| Crystal | Symmetry | Method | Hole mass [m_e] |
|---|---|---|---|
| C12H10BiCl3N2 | P-1 | ML-r2SCAN+rVV10 | 4.8 |